Learned estimates of DFT results for real and hypothetical materials (not simulated directly)

When hexagonal Ga2Co3Ca(30-31) surface (space group P6/mmm, hexagonal) is calculated with ML-r2SCAN, the work function Φ is 3.80 eV.